Machine-learning estimates, not calculations

ML-predicted r2SCAN+rVV10 run on film of orthorhombic CsPbBr3(010) on hexagonal YSF(10-10) finished: work of interfacial separation = 0.37 J m-2
ML-predicted r2SCAN+rVV10 run on Fm-3m TaN(100) on P42/mnm FeGa3(101) (remark: this method failed a lab check: work of separation) finished: work of interfacial separation = 2.24 J m-2
ML-predicted r2SCAN+rVV10 run on film of cubic NbO(100) on hexagonal Co(0001) finished: work of interfacial separation = 4.47 J m-2
ML-predicted r2SCAN+rVV10 run on R32 Ni3Se2(01-12) on P4/mmm FePd(101) finished: work of interfacial separation = 1.77 J m-2
ML-predicted r2SCAN+rVV10 run on film of hexagonal Re(10-10) on CrB-type TaB(111) finished: work of interfacial separation = 5.42 J m-2
ML-predicted r2SCAN+rVV10 run on Pnma CuSbS2(001) on P4mm PbTiO3(100) finished: work of interfacial separation = 0.58 J m-2
ML-predicted r2SCAN+rVV10 run on Fm-3m YPo(100) on I41/amd Mo2N(001) finished: work of interfacial separation = 1.55 J m-2
ML-predicted r2SCAN+rVV10 run on film of tetragonal VNi3(001) on hexagonal NbSi2(0001) finished: work of interfacial separation = 4.95 J m-2